1. non-crystalline Co27B46H27 (at.%, 2.363 g/cm3): ML-r²SCAN+rVV10 (remark: a learned potential made the glass) energy of formation 0.2 eV atom⁻¹
2. VFeSi2O6 in Pbcn, at 300 K: ML-r2SCAN meta-GGA κ_lat without phonon-isotope scattering 6 W/(m·K)